{"compound": "Li2SiP2 (001) surface", "space_group": "Pm, no. 6", "method": "ML-r²SCAN+rVV10", "ionization energy [eV]": 3.92}
{"compound": "AlHfSbO6", "space_group": "P42nm", "system": "(110) surface", "method": "ML-DFT-r2SCAN", "ionization energy [eV]": 7.70}
{"compound": "silicon aluminum oxynitride glass (Si0.54Al0.46O1.354N0.277)", "method": "ML-DFT-r2SCAN", "remark": "a learned potential made the glass", "estimated gap with tail states [eV]": 3.77}
{"compound": "MoNi4/InAs(110) Schottky contact", "method": "ML-r²SCAN with HSE06 band edges", "remark": "this method failed a lab check", "electron barrier [eV]": -0.48}
{"compound": "HgTa15Cu16", "space_group": "Fmm2, no. 42", "method": "ML-DFT-r2SCAN", "estimated band gap [eV]": 0.00}
{"compound": "La2SrGeO6", "space_group": "R-3, no. 148", "system": "Ta(La)", "method": "ML-DD-RSH-CAM", "remark": "further charges may be stable", "transition level above valence band (+1/0) [eV]": 5.48}
{"compound": "WMg8", "space_group": "I4/mmm, no. 139", "method": "ML-DFT-r2SCAN", "shear modulus [GPa]": 27.6}
{"compound": "WSi2/ZnO(0001) Schottky contact", "method": "ML-DFT-r2SCAN", "interface energy [J/m²]": -0.26}